crystal	space group	system	method	remark	formation energy with Fermi level in mid gap [eV]
Ba₂Fe₂O₅ (dibarium ferrite)	#66	Nb-for-Ba substitution, in the growth regime where the defect forms most readily	ML-r2SCAN with HSE06 band edges	further charges may be stable	1.86